These calculated values have been blurred a little, so none is exact.

Based on approximate r2SCAN meta-GGA, the migration barrier (in all three dimensions) for Br migration by the interstitial mechanism in MgO (Fm-3m, rock-salt, charge +1) (remark: The lowest form's or the saddle's largest moves, in the smaller cell and then in HSE06, add up to over 0.8 Å, so HSE06's value is less sure) is estimated at about 1.90 eV.
Approximate HSE06 hybrid DFT migration barrier (in all three dimensions) for migration of the Ge interstitial in tetragonal SrTiO3 (I4/mcm, q = +4): 0.65 eV.
As for migration of the Pt interstitial in ordered zinc-blende Si0.5Ge0.5 (F-43m, q = 0), the migration barrier (in all three dimensions) with approximate r2SCAN meta-GGA comes out at about 0.8 eV.
Density functional theory with approximate r2SCAN meta-GGA puts the migration barrier (in all three dimensions) for migration of the K interstitial in zinc-blende ZnS (F-43m, q = +1) (remark: The lowest form's or the saddle's largest moves, in the smaller cell and then in HSE06, add up to over 0.8 Å, so HSE06's value is less sure) at 0.11 eV.
Entry for vacancy-mediated Se diffusion on the Ge sublattice in diamond-cubic Ge (Fd-3m, q = -2): approximate HSE06 hybrid DFT migration barrier (in all three dimensions) = about 0.78 eV.
Note on migration of the P interstitial in zinc-blende CdTe (F-43m, q = -1) (remark: In r2SCAN, at the highest saddle, a mostly filled level lies 0.28 eV above the host's conduction edge, so with that method's gap the defect may not hold this charge there): migration barrier (in all three dimensions) with approximate r2SCAN meta-GGA is about 0.32 eV.
What does approximate HSE06 hybrid DFT give for the migration barrier (along [0 1 0]) of Hf migration by the interstitial mechanism in Al2O3 (C2/m, θ-phase, charge +2) (remark: r2SCAN's barrier changed by +0.30 eV from the smaller supercell to the larger, so it may not be converged in the cell's size)? about 2.85 eV.
Result for S migration by the vacancy mechanism in HfO2 (Pca21, polar orthorhombic, on O's site, paired with a vacancy of O, charge 0) (remark: At the highest saddle the closed shell isn't the lowest electronic state), approximate HSE06 hybrid DFT level, migration barrier (along [1 0 0]): about 2.30 eV.
Checked the approximate r2SCAN meta-GGA migration barrier (in all three dimensions) for vacancy-mediated Y diffusion on the Sn sublattice in rutile SnO2 (P42/mnm, q = -5) (remark: r2SCAN's barrier changed by -0.40 eV from the smaller supercell to the larger, so it may not be converged in the cell's size; The guest and the vacancy have formal charges of one sign, so they may repel, and be kept together only by the definition) and got 2.91 eV.
Within the approximate HSE06 hybrid DFT approximation, the migration barrier (within the (0 0 1) plane) for migration of the Cu interstitial in bulk 2H-WS2 (P63/mmc, q = +1) takes the value about 0.2 eV.
Within approximate HSE06 hybrid DFT, the migration barrier (along [0 0 1]) for Zr migration by the vacancy mechanism in TiO2 (P42/mnm, rutile, on Ti's site, paired with a vacancy of Ti, charge -4) comes to 1.9 eV.
